Estimates, from a fitted model

# ML-estimated Debye θ [kelvin]; ML-estimated formation enthalpy [eV/at.]; ML-estimated shear modulus [gigapascals]; ML-estimated volume per atom [Å³ per atom]; ML-estimated T_m [K]
lutetium cobalt boride LuCoB5 | 688 -0.57 154 9.19 2300
BaCu2As1.8Sb0.2 | 233 -0.60 27.1 21.0 1300
magnesium zinc copper arsenide Mg0.8Zn0.2CuAs | 301 -0.39 36.2 16.51 1300
CaO1.86P1.94As0.06 | 396 -2.00 28.9 16.97 1300
La2Si4Ru5 | 365 -0.78 79 17.15 2000
ErSc2NiGe5 | 345 -0.75 58 17.88 1500
SnTePbSe0.8S0.2 (space group Fm-3m) | 182 -0.38 23.6 29.9 1100
YTlCu4 intermetallic | 284 -0.23 46.8 15.75 1200
Zn4Te6H2Se2O23 | 271 -1.24 22.4 13.65 910
Mo2LaSi2C | 425 -0.53 98 16.23 2100
EuMgPb | 189 -0.60 23.8 29.8 1200
zirconium cobalt germanide ZrCoGe3 | 364 -0.53 74 16.10 1400
YbZn2Sn2 intermetallic | 215 -0.38 22.4 23.0 970
Fe0.6Ni0.4S4V2 | 385 -0.96 43.5 16.21 1400
SrCo2Ni2Sb4 | 267 -0.37 43.6 19.49 1300
manganese rhodium tin silicide Mn2.66Rh5Sn0.12Si1.88 | 360 -0.66 80 13.51 1700